Estimates for ideal, clean interfaces

1. CoGa (110) (Pm$\bar{3}$m) on SrPd$_{2}$ (100) (Fd$\bar{3}$m): surrogate r2SCAN+rVV10 interfacial work of separation 2.55 J/m²
2. CuGaTe$_{2}$ (110) (I$\bar{4}$2d) on TiS$_{3}$ (001) (P2$_{1}$/m): surrogate r2SCAN+rVV10 interfacial work of separation 0.22 J/m²
3. PrHg (111) (Pm$\bar{3}$m) on PbI$_{2}$ (0001) (P6$_{3}$mc): surrogate r2SCAN+rVV10 (remark: this method failed a lab check: work of separation) interfacial work of separation 1.11 J/m²
4. Cr$_{3}$Si (110) (Pm$\bar{3}$n) on ScNiSb (110) (F$\bar{4}$3m): surrogate r2SCAN+rVV10 (remark: this method failed a lab check: work of separation) interfacial work of separation 3.42 J/m²
5. TaN-terminated ε-TaN-type TaN (0001) with an Ir (001) overlayer: surrogate r2SCAN+rVV10 (remark: this method has passed no lab check, and failed one on pairs that react) interfacial work of separation 3.21 J/m²
6. FeNi$_{3}$ (110) (Pm$\bar{3}$m) on TeO$_{3}$ (0001) (R$\bar{3}$c): surrogate r2SCAN+rVV10 (remark: this method failed a lab check: work of separation) interfacial work of separation 4.35 J/m²
7. MgSiAs$_{2}$ (101) (I$\bar{4}$2d) on MgSb$_{2}$O$_{6}$ (101) (P4$_{2}$/mnm): surrogate r2SCAN+rVV10 interfacial work of separation 1.38 J/m²
8. P63/mmc Cd(0001) on Fm-3m SrO(100): surrogate r2SCAN+rVV10 (remark: this method failed a lab check: work of separation) interfacial work of separation 0.65 J/m²